Estimates for ideal, clean interfaces

With ML-estimated r2SCAN+rVV10, we obtain for ZrS(001) covered by ScSb(100) a work of separation of 0.45 J/m².
With ML-estimated r2SCAN+rVV10, we obtain for Im-3m Li(100) on Fm-3m Ac(100) a work of separation of 1.02 J/m².
With ML-estimated r2SCAN+rVV10, we obtain for Rb₂Se(111) covered by Ge₂Sb₂Te₅(0001) a work of separation of 0.21 J/m².
Calculations on VB(111) covered by Y₅Ge₃(101̄0) with ML-estimated r2SCAN+rVV10 yield a work of separation of 3.11 J/m².
With ML-estimated r2SCAN+rVV10, we obtain for the Cu₃Au(111)/GaN(101̄0) interface (remark: this method failed its lab check) a work of separation of 1.81 J/m².
Calculations on NbB₂(112̄0) covered by Hf₂Te(100) with ML-estimated r2SCAN+rVV10 yield a work of separation of 2.6 J/m².
With ML-estimated r2SCAN+rVV10, we obtain for TiH₂(112) covered by LiTl(100) a work of separation of 1.32 J/m².
Calculations on ZrOS(110) covered by Ba₂MgWO₆(110) with ML-estimated r2SCAN+rVV10 yield a work of separation of 1.65 J/m².